These calculated values have been blurred a little, so none is exact

approximate r2SCAN run on SiO2 [P3221], C_O with a neighbouring V_O with charge 0, α-quartz, unpaired electrons: 2 (remark: The r2SCAN search in the smaller supercell gave a path whose top lies 0.2 eV above this path's highest saddle in that same cell) finished: migration energy (in all three dimensions) = 3.9 eV
approximate HSE06 run on 4H-SiC, interstitial Hf atoms with charge +4 finished: rate-limiting migration barrier (within the (0 0 1) plane) = 1.99 eV
approximate r2SCAN run on HfO2, mobile interstitial Ag with charge +1, polar orthorhombic finished: energy barrier for diffusion (excluding formation) (along [0 0 1]) = 0.94 eV
approximate r2SCAN run on cubic BN, Li in interstitial configuration carrying total charge +1 finished: migration barrier (in all three dimensions) = 1.81 eV
approximate r2SCAN run on ZnSe, mobile interstitial Br, q = +1, zinc-blende finished: migration enthalpy (in all three dimensions) = 0.67 eV
approximate r2SCAN run on Ti, vacancy-mediated Ag_Ti (V_Ti partner), hcp finished: migration energy (within the (0 0 1) plane) = 0.66 eV
approximate HSE06 run on WS2, substitutional Cl on the S sublattice diffusing with a S vacancy in charge state +1, bulk 2H (remark: At the highest saddle the closed shell isn't the lowest electronic state) finished: diffusion barrier (at least along [1 0 0]) = 3.37 eV
approximate HSE06 run on Sc2O3 [Ia-3], Pd migration by the interstitial mechanism, bixbyite, charge +2, unpaired electrons: 2 (remark: If the spin changes on the way, to 0 unpaired electrons, the barrier in r2SCAN could be as low as 1.37 eV; If the spin changes on the way, to 0 unpaired electrons, the barrier in HSE06 could be as low as 1.28 eV) finished: migration barrier (in all three dimensions) = 2.53 eV